Estimated by a model fitted to DFT

## rhombohedral Al2O3 (No. 167), Sn_i migration, corundum, q = +2
ML-DFT-r2SCAN results
migration barrier: 2.51 eV